## Au16Se7(111) slab (I-43m)
ML-RPBE results
OOH adsorption energy using the revised PBE functional of Hammer, Hansen and Nørskov: 4.16 eV

## AcCoGe (P213), (110) surface
ML-RPBE results
CO adsorption energy using the revised PBE functional of Hammer, Hansen and Nørskov: -1.97 eV